Surrogate-model predictions

ML-predicted r2SCAN+rVV10 predicts that Mo(111) (Im-3m) with a Pt2B(0001) (P63/mmc) overlayer has a W_sep of 4.25 J/m2.

ML-predicted r2SCAN+rVV10 predicts that MoB2(10-14) (R-3m) with a NbO(100) (Pm-3m) overlayer has a W_sep of 3.97 J/m2.

ML-predicted r2SCAN+rVV10 gives 6H SiC(10-10) with a TiO(20-1) (C2/m) overlayer (remark: this method failed a lab check: work of separation) a W_sep of 3.15 J/m2.

ML-predicted r2SCAN+rVV10 predicts that I-42d AgInSe2(101) on Pna21 ZnCl2(010) has a W_sep of 0.53 J/m2.

ML-predicted r2SCAN+rVV10 predicts that HfS2(0001) (P-3m1) with a Rb2PtS2(011) (Immm) overlayer has a W_sep of 0.44 J/m2.

ML-predicted r2SCAN+rVV10 gives FeGa3(001) (P42/mnm) with an Al(110) (Fm-3m) overlayer (remark: this method failed a lab check: work of separation) a W_sep of 2.2 J/m2.

ML-predicted r2SCAN+rVV10 gives Pm-3m ZrIr3(111) on Pmmn Cu3Sn(100) a W_sep of 3.85 J/m2.

ML-predicted r2SCAN+rVV10 predicts that AgAlSe2(103) (I-42d) with a Zr(0001) (P63/mmc) overlayer (remark: this method failed a lab check: work of separation) has a W_sep of 2.5 J/m2.

ML-predicted r2SCAN+rVV10 gives AgGaTe2(110) (I-42d) with a Hf2S(0001) (P63/mmc) overlayer (remark: this method failed a lab check: work of separation) a W_sep of 2.44 J/m2.

ML-predicted r2SCAN+rVV10 predicts that Pt3Te4(0001) (R-3m) with a Pt2Ge3(100) (Pnma) overlayer has a W_sep of 1.27 J/m2.

ML-predicted r2SCAN+rVV10 predicts that SrZn2P2(0001) (P-3m1) with a Pm(0001) (P63/mmc) overlayer (remark: this method failed a lab check: work of separation) has a W_sep of 2.19 J/m2.

ML-predicted r2SCAN+rVV10 gives NbSe2(0001) (P63/mmc) with an YZn(111) (Pm-3m) overlayer a W_sep of 2.3 J/m2.

ML-predicted r2SCAN+rVV10 predicts that the Ti-ended orthorhombic perovskite-type CaTiO3(010)/Sr(001) interface (remark: this method failed a lab check: a work of adhesion's change between two substrates) has a W_sep of 1.73 J/m2.

ML-predicted r2SCAN+rVV10 predicts that Cr3C(011) (Pnma) with an Ir(100) (Fm-3m) overlayer has a W_sep of 6.02 J/m2.

ML-predicted r2SCAN+rVV10 predicts that Sb2Te3(0001) (R-3m) with an AcH2(111) (Fm-3m) overlayer (remark: this method failed a lab check: work of separation) has a W_sep of 1.31 J/m2.

ML-predicted r2SCAN+rVV10 gives P-3m1 BaMg2As2(0001) on P-6m2 InSe(0001) a W_sep of 0.32 J/m2.

ML-predicted r2SCAN+rVV10 predicts that K2PdCl4(001) (P4/mmm) with a SiO2(110) (I-42d) overlayer has a W_sep of 0.51 J/m2.

ML-predicted r2SCAN+rVV10 predicts that Hf2N2S(0001) (P-3m1) with a TmMg(100) (Pm-3m) overlayer (remark: this method failed a lab check: work of separation) has a W_sep of 2.52 J/m2.

ML-predicted r2SCAN+rVV10 gives LaOF(101) (P4/nmm) with a LaPb3(110) (Pm-3m) overlayer (remark: this method failed a lab check: work of separation) a W_sep of 0.9 J/m2.

ML-predicted r2SCAN+rVV10 gives P41212 Ti5Si4(100) on Cmcm CaSO4(001) (remark: this method failed a lab check: work of separation) a W_sep of 0.84 J/m2.

ML-predicted r2SCAN+rVV10 predicts that HfS2(0001) (P-3m1) with a ScCl3(0001) (R-3) overlayer has a W_sep of 0.23 J/m2.

ML-predicted r2SCAN+rVV10 gives Hf(0001) on C-ended WC(0001) (tungsten carbide structure) (remark: this method has passed no lab check, and failed one on pairs that react) a W_sep of 8.07 J/m2.

ML-predicted r2SCAN+rVV10 gives Zr3Te(100) (I-4) with a Ta2C(0001) (P-3m1) overlayer a W_sep of 3.45 J/m2.

ML-predicted r2SCAN+rVV10 gives ZnP2(001) (P43212) with a LiTa3O8(110) (C2/c) overlayer a W_sep of 0.59 J/m2.